{"compound": "NiPtSn", "space_group": "No. 194", "method": "ML-r2SCAN", "L*": 76}
{"compound": "Al3Ga2Zr", "space_group": "No. 15", "method": "ML-r2SCAN", "L*": 83}